Estimated by a model fitted to DFT

Q: What does surrogate HSE06 hybrid DFT give for a germanium-for-aluminum substitution complexed with a tantalum-for-aluminum substitution (GeAl–TaAl) in w-AlN?
A: The binding energy (positive if they attract) (Ge_Al(+1) + Ta_Al(+1) → Ge_Al–Ta_Al(+2)) is -0.44 eV.

Task: estimate the ML-predicted HSE06 hybrid DFT result for a missing oxygen atom complexed with interstitial copper (v_O–Cu_i) in sapphire (Al2O3).
Answer: binding energy (positive if they attract) (v_O(+1) + Cu_i(+1) → v_O–Cu_i(+2)) 0.89 eV

Q: What does ML-estimated HSE06 hybrid DFT give for a boron-for-indium substitution complexed with a beryllium-for-gallium substitution (BIn–BeGa) in CuAu-I ordered In0.5Ga0.5As (long-range-ordered alloy)?
A: The binding energy (positive if they attract) (B_In(0) + Be_Ga(-1) → B_In–Be_Ga(-1)) is -0.11 eV.

Task: estimate the estimated HSE06 hybrid DFT result for interstitial beryllium complexed with interstitial copper (Be_i–Cu_i) in diamond cubic Si.
Answer: binding energy (positive if they attract) (Be_i(0) + Cu_i(+1) → Be_i–Cu_i(+1)) 0.61 eV